Surrogate-model predictions

We ran ML-r2SCAN+rVV10 on an Ag₂O(110) (Pn3̄m)/LaCuOS(102) (P4/nmm) stack and found that its interfacial work of separation is 1.5 J m⁻².
We ran ML-r2SCAN+rVV10 on a TaIr₃(111) (Pm3̄m)/MgCu₂(111) (Fd3̄m) stack and found that its interfacial work of separation is 4.25 J m⁻².
When a CdO(100) (Fm3̄m)/Pb₃O₄(100) (Pbam) stack is calculated with ML-r2SCAN+rVV10, the interfacial work of separation is 0.87 J m⁻².
When a LuMg(100) (Pm3̄m)/RbTbS₂(101̄4) (R3̄m) stack is calculated with ML-r2SCAN+rVV10 (remark: this method failed a lab check: work of separation), the interfacial work of separation is 1.35 J m⁻².
When a Ho(101̄1) (P6₃/mmc)/MoSi₂(101) (I4/mmm) stack is calculated with ML-r2SCAN+rVV10, the interfacial work of separation is 3.56 J m⁻².
When a SiC(110) (F4̄3m)/NaI(100) (Fm3̄m) stack is calculated with ML-r2SCAN+rVV10, the interfacial work of separation is 0.69 J m⁻².
We ran ML-r2SCAN+rVV10 on a TiGa₃(112) (I4/mmm)/NiSb(101̄0) (P6₃/mmc) stack and found that its interfacial work of separation is 1.58 J m⁻².
We ran ML-r2SCAN+rVV10 on a Pt₃Ge(211) (I4/mcm)/Pd(111) (Fm3̄m) stack and found that its interfacial work of separation is 3.47 J m⁻².
We ran ML-r2SCAN+rVV10 on P-3m1 PdTe2(0001) on Cmcm BaZnOS(110) (remark: this method failed a lab check: work of separation) and found that its interfacial work of separation is 0.6 J m⁻².
When a SrTiN₂(001) (P4/nmm)/Sb₂Se₃(100) (Pnma) stack is calculated with ML-r2SCAN+rVV10, the interfacial work of separation is 0.48 J m⁻².
We ran ML-r2SCAN+rVV10 on a PtCoO₂(0001) (R3̄m)/YB₆(111) (Pm3̄m) stack and found that its interfacial work of separation is 5.17 J m⁻².
When P63/mmc Os(10-11) on F-43m ScNiBi(110) is calculated with ML-r2SCAN+rVV10 (remark: this method failed a lab check: work of separation), the interfacial work of separation is 3.41 J m⁻².
We ran ML-r2SCAN+rVV10 on Fm-3m LaS(100) on P-3m1 Ta2C(01-11) and found that its interfacial work of separation is 1.75 J m⁻².
We ran ML-r2SCAN+rVV10 on the Hf(0001)/wurtzite-type GaN(112̄0) interface (remark: this method failed its lab check) and found that its interfacial work of separation is 3.27 J m⁻².
We ran ML-r2SCAN+rVV10 on a Sr₂B₂O₅(001) (P2₁/c)/HgCdO₂(111̄) (C2/m) stack and found that its interfacial work of separation is 0.77 J m⁻².
When P4/mmm TiAl(101) on F-43m GaP(110) is calculated with ML-r2SCAN+rVV10 (remark: this method failed a lab check: work of separation), the interfacial work of separation is 2.06 J m⁻².
We ran ML-r2SCAN+rVV10 on a Zr₅Al₃C(101̄0) (P6₃/mcm)/Ni₃Sn₄(001) (C2/m) stack and found that its interfacial work of separation is 2.92 J m⁻².
We ran ML-r2SCAN+rVV10 on a ZrSi(111) (Cmcm)/SrNb₄O₆(001) (P4/mmm) stack and found that its interfacial work of separation is 1.3 J m⁻².
When a RuSb₂(010) (Pnnm)/SrN₆(011) (Fddd) stack is calculated with ML-r2SCAN+rVV10, the interfacial work of separation is 0.57 J m⁻².
When I4/mcm Fe2B(001) on Fd-3m LuIr2(110) is calculated with ML-r2SCAN+rVV10, the interfacial work of separation is 4.8 J m⁻².
When a TaO₂(100) (P4₂/mnm)/Li₃As(101̄0) (P6₃/mmc) stack is calculated with ML-r2SCAN+rVV10 (remark: this method failed a lab check: work of separation), the interfacial work of separation is 0.6 J m⁻².
When a PbTiO₃(100) (Pm3̄m)/LiF(100) (Fm3̄m) stack is calculated with ML-r2SCAN+rVV10, the interfacial work of separation is 1.31 J m⁻².
We ran ML-r2SCAN+rVV10 on a Ti₃InN(111) (Pm3̄m)/Nd₂O₂S(0001) (P3̄m1) stack (remark: this method failed a lab check: work of separation) and found that its interfacial work of separation is 1.73 J m⁻².
When an AlB₂(101̄1) (P6/mmm)/Sc₅Ge₃(101̄0) (P6₃/mcm) stack is calculated with ML-r2SCAN+rVV10, the interfacial work of separation is 3.32 J m⁻².
When the Ag(001)/anti-CdI2-type Nb₂C(0001) interface is calculated with ML-r2SCAN+rVV10 (remark: this method has passed no lab check, and failed one on pairs that react), the interfacial work of separation is 3.17 J m⁻².
When a BaO₂(001) (I4/mmm)/Ga₂AsP(112) (P4̄m2) [zincblende (110)] stack is calculated with ML-r2SCAN+rVV10, the interfacial work of separation is 0.45 J m⁻².
We ran ML-r2SCAN+rVV10 on a ScSi(001) (Cmcm)/VIr₃(100) (Pm3̄m) stack and found that its interfacial work of separation is 4.43 J m⁻².
We ran ML-r2SCAN+rVV10 on C2221 Y3TaO7(100) on Cmc21 Y3GaO6(110) and found that its interfacial work of separation is 1.69 J m⁻².
When F-43m SiGe(110) on R-3m CdCl2(0001) is calculated with ML-r2SCAN+rVV10, the interfacial work of separation is 0.2 J m⁻².
When Pm-3m HfIr3(100) on Fm-3m CaF2(111) is calculated with ML-r2SCAN+rVV10 (remark: this method failed a lab check: work of separation), the interfacial work of separation is 0.84 J m⁻².
We ran ML-r2SCAN+rVV10 on a WC(101̄1) (P6̄m2)/TmMg(100) (Pm3̄m) stack and found that its interfacial work of separation is 3.64 J m⁻².
We ran ML-r2SCAN+rVV10 on Fm-3m NdS(100) on Fm-3m Th(100) and found that its interfacial work of separation is 1.3 J m⁻².